Values estimated by a neural network for materials that may not exist

Zn0.4375Cd0.5625Se/Zn0.5625Cd0.4375Se0.625Te0.375 on Zn0.625Cd0.375Se(001) by ML-HSE06 + SOC (remark: this method failed a lab check) → CBO (Zn₀.₅₆₂₅Cd₀.₄₃₇₅Se₀.₆₂₅Te₀.₃₇₅ − Zn₀.₄₃₇₅Cd₀.₅₆₂₅Se) 0.3 eV
Ga₀.₅In₀.₅As–In₀.₃₇₅Ga₀.₆₂₅As₀.₅₆₂₅P₀.₄₃₇₅ heterointerface, coherently strained to (001)-oriented In₀.₂₅Al₀.₇₅As by ML-HSE06 + SOC (remark: this method failed a lab check) → CBO (In₀.₃₇₅Ga₀.₆₂₅As₀.₅₆₂₅P₀.₄₃₇₅ − In₀.₅Ga₀.₅As) 0.3 eV